amorphous Se48Al43Y9 oxide | an ML model of a learned potential | ρ_mass: 3.46 g/cc
Se58Ge18Ga16Si8 glass | an ML model of a learned potential | ρ_mass: 4.32 g/cc